# Output of a DFT surrogate for possibly hypothetical materials

Calculations on cubic LiCl(100) on a tetragonal Sr2ZnN2(001) substrate with ML-r2SCAN+rVV10 with HSE06 band edges yield a valence band offset ΔE_v (positive if lower in the substrate) of -3.71 eV. Calculations on Fm-3m SrS(100) on F-43m BeSe(110) with ML-r2SCAN+rVV10 with HSE06 band edges yield a valence band offset ΔE_v (positive if lower in the substrate) of 0.25 eV. Calculations on monoclinic CaGa4O7(20-1) on a cubic K2SiF6(110) substrate with ML-r2SCAN+rVV10 with HSE06 band edges yield a valence band offset ΔE_v (positive if lower in the substrate) of 3.26 eV. Calculations on trigonal ZrSe2(0001) on a rock-salt HoN(100) substrate with ML-r2SCAN+rVV10 with HSE06 band edges (remark: 4f levels left out) yield a valence band offset ΔE_v (positive if lower in the substrate) of -0.38 eV. Calculations on tetragonal SnO2(100) on a cubic InP(100) substrate, coincidence cell 4 with ML-r2SCAN+rVV10 with HSE06 band edges yield a valence band offset ΔE_v (positive if lower in the substrate) of -2.57 eV. Calculations on trigonal CaSb2O6(10-11) on a trigonal ZrS2(0001) substrate with ML-r2SCAN+rVV10 with HSE06 band edges yield a valence band offset ΔE_v (positive if lower in the substrate) of -1.81 eV. Calculations on PbFCl-type BaHCl(001) on a hexagonal InGaO3(0001) substrate with ML-r2SCAN+rVV10 with HSE06 band edges yield a valence band offset ΔE_v (positive if lower in the substrate) of 1.71 eV. Calculations on tetragonal InGaP2(100) [zincblende (110)] on a cubic Cu3TaS4(100) substrate with ML-r2SCAN+rVV10 with HSE06 band edges yield a valence band offset ΔE_v (positive if lower in the substrate) of 0.63 eV.